Estimates only: a machine-learned model predicted what each named method would give, and no value below is a calculation or measurement. Some random noise has been added.

Our ML-r2SCAN estimate of the interfacial segregation energy (energy at the preferred interface site, taking the semiconductor interior as zero) for Be on the Si sublattice at the boundary between Si(100) and a film of Sc (hcp) (remark: an idealized interface) is -1.9 eV.
This section concerns Ca on Zn's site next to Pd on Zn's site in zinc-blende ZnS (F-43m), whose binding energy (positive if they attract) (between neutral defects) in ML-HSE06 is 0.7 eV.
For Cd(0001) on YF3(010) with 6.0 atoms of O per square nanometre where the two meet (remark: this method failed a lab check: a work of adhesion's change between two substrates), the relaxed separation energy per unit area expected from ML-r²SCAN+rVV10 is about 0.77 J m⁻².
The ML-HSE06 Eb (neutral defects, energy cost of separating the pair) for the Si_O–Re_Al center in alpha-aluminum oxide is 2.5 eV.
Estimated binding energy (positive if they attract) (between neutral defects) for a pair made of an In vacancy and a Cr atom occupying an In lattice site in monoclinic ZnGaInO₄ (P2/m, modeled as an ordered alloy) (ML-HSE06): 1.96 eV.
With ML-HSE06, the binding energy of the complex (neutral defects, isolated defects minus complex) for a vacancy of O next to interstitial Zn in MgO (Fm-3m) is 5.2 eV.
Within the ML-r2SCAN approximation, the segregation energy (dopant energy at the best interface site minus that inside the semiconductor) for a single Mo interstitial at the interface of SiGe(100) with an overlayer of ScSi (remark: an idealized interface) takes the value about -2.9 eV.
According to ML-r2SCAN, the segregation energy (negative when the best interface site is more stable than a site inside the semiconductor) for a single P atom replacing Si at an interface site in the Au/Si(111) stack (remark: an idealized interface) equals -1.2 eV.
